Estimates for ideal, clean interfaces

We ran surrogate r2SCAN+rVV10 on MgAu(100)/Ho₂O₂Se(0001) (remark: this method failed a lab check: work of separation) and found that its work of separation is 1.38 J/m². We ran surrogate r2SCAN+rVV10 on Hf₃Ge₂(111)/tetragonal YSi₂(001) and found that its work of separation is 2.94 J/m².